Within ML-HSE06, the selenium vacancy in CaGa2Se4 [Fddd] (remark: further charges may be stable) is found to have a transition level ε(0/-1) measured from the VBM of 2.37 eV.
Within ML-DD-RSH-CAM, antisite nitrogen on the scandium sublattice in AlN6Sc5 [C2/m] (remark: further charges may be stable) is found to have a transition level ε(0/-1) measured from the VBM of 1.30 eV.
Within ML-HSE06, the sulfur vacancy in HgMg2S3 [Cc] (remark: further charges may be stable) is found to have a transition level ε(0/-1) measured from the VBM of 2.84 eV.
Within ML-HSE06, arsenic-site tellurium in As4Na6S12Zn3 [R3] (remark: further charges may be stable) is found to have a transition level ε(0/-1) measured from the VBM of 1.93 eV.
Tellurium-site arsenic in Bi2Sb4Te9 [P-3m1] was studied in ML-DD-RSH-CAM (remark: further charges may be stable), where its transition level ε(0/-1) measured from the VBM equals 0.00 eV.
Within ML-HSE06, Te vacancy in InTe [R3m] (remark: further charges may be stable) is found to have a transition level ε(0/-1) measured from the VBM of 0.60 eV.
Manganese-site beryllium in Mn2O14RhSbY4 [P1] was studied in ML-r2SCAN with HSE06 band edges (remark: further charges may be stable), where its transition level ε(0/-1) measured from the VBM equals 0.55 eV.
Within ML-HSE06, antisite lithium on the sulfur sublattice in Cs2LiS4V [Fddd] (remark: further charges may be stable) is found to have a transition level ε(0/-1) measured from the VBM of 2.78 eV.
Within ML-DD-RSH-CAM, indium-site carbon in AsIn2P [P-4m2] (remark: further charges may be stable) is found to have a transition level ε(0/-1) measured from the VBM of 0.86 eV.
Cr on Mg's site in Mg4Te3S [Pmn21] was studied in ML-HSE06 (remark: further charges may be stable), where its transition level ε(0/-1) measured from the VBM equals 2.15 eV.
Within ML-HSE06, Ni on Pb's site in Pb26NiS27 [R3m] (remark: further charges may be stable) is found to have a transition level ε(0/-1) measured from the VBM of 0.62 eV.
N on Si's site in Si2ON2 [Cmc21] was studied in ML-HSE06 (remark: further charges may be stable), where its transition level ε(0/-1) measured from the VBM equals 3.10 eV.
Tellurium-site oxygen in MoSe2Te2W [P-6m2] was studied in ML-r2SCAN+rVV10 with HSE06 band edges (remark: further charges may be stable), where its transition level ε(0/-1) measured from the VBM equals 1.35 eV.
Within ML-r2SCAN with HSE06 band edges, O vacancy in Ra2ScHO3 [P4/nmm] (remark: further charges may be stable) is found to have a transition level ε(0/-1) measured from the VBM of 4.50 eV.
Within ML-r2SCAN with HSE06 band edges, cadmium-site chromium in As2CdSi [I-42d] (remark: further charges may be stable) is found to have a transition level ε(0/-1) measured from the VBM of 1.11 eV.
Within ML-HSE06, the bismuth vacancy in Al3Ba4Bi8GaLi4 [P1] (remark: further charges may be stable) is found to have a transition level ε(0/-1) measured from the VBM of 0.51 eV.
Within ML-r2SCAN with HSE06 band edges, oxygen-site nitrogen in Ca2O4Pd [Pbam] (remark: further charges may be stable) is found to have a transition level ε(0/-1) measured from the VBM of 2.00 eV.
Within ML-HSE06, silicon-site aluminum in AsBePSi [I212121] (remark: further charges may be stable) is found to have a transition level ε(0/-1) measured from the VBM of 0.05 eV.
Tantalum-site manganese in O5Ta2 [C2/c] was studied in ML-HSE06 (remark: further charges may be stable), where its transition level ε(0/-1) measured from the VBM equals 0.88 eV.
Bi vacancy in Ag3BiO3 [R-3c] was studied in ML-r2SCAN with HSE06 band edges (remark: further charges may be stable), where its transition level ε(0/-1) measured from the VBM equals 0.63 eV.
The nitrogen vacancy in Al2N4SiZn [I-42m] was studied in ML-r2SCAN with HSE06 band edges (remark: further charges may be stable), where its transition level ε(0/-1) measured from the VBM equals 4.34 eV.
Ra vacancy in RaSb2F12 [C2] was studied in ML-DD-RSH-CAM (remark: further charges may be stable), where its transition level ε(0/-1) measured from the VBM equals 4.42 eV.
A potassium interstitial in KO4PZn [P21/c] was studied in ML-DD-RSH-CAM (remark: further charges may be stable), where its transition level ε(0/-1) measured from the VBM equals 8.05 eV.
S on Cs's site in Cs8K7H14AuS17 [Pm] was studied in ML-r2SCAN+rVV10 with HSE06 band edges (remark: further charges may be stable), where its transition level ε(0/-1) measured from the VBM equals 1.28 eV.
Within ML-HSE06, Mg on Ga's site in Ga2Se3 [Cc] (remark: further charges may be stable) is found to have a transition level ε(0/-1) measured from the VBM of 0.35 eV.
Within ML-HSE06, the boron vacancy in BSb [P63mc] (remark: further charges may be stable) is found to have a transition level ε(0/-1) measured from the VBM of 0.22 eV.
Within ML-HSE06, calcium-site lithium in CaCu2S2 [P-3m1] (remark: further charges may be stable) is found to have a transition level ε(0/-1) measured from the VBM of 0.02 eV.
Strontium-site magnesium in ferroelectric Bi2Nb2O9Sr was studied in ML-DD-RSH-CAM (remark: further charges may be stable), where its transition level ε(0/-1) measured from the VBM equals 4.25 eV.
Within ML-HSE06, N on O's site in PdSeO3 [P21/m] (remark: further charges may be stable) is found to have a transition level ε(0/-1) measured from the VBM of 1.46 eV.
Phosphorus-site oxygen in P14SnZn [Pnma] was studied in ML-HSE06 (remark: further charges may be stable), where its transition level ε(0/-1) measured from the VBM equals 1.37 eV.
Nitrogen-site phosphorus in N3NbSr2 [C2/c] was studied in ML-r2SCAN with HSE06 band edges (remark: further charges may be stable), where its transition level ε(0/-1) measured from the VBM equals 2.96 eV.
Within ML-r2SCAN with HSE06 band edges, Ge on B's site in Ca3(BO3)2 [R-3c] (remark: further charges may be stable) is found to have a transition level ε(0/-1) measured from the VBM of 3.16 eV.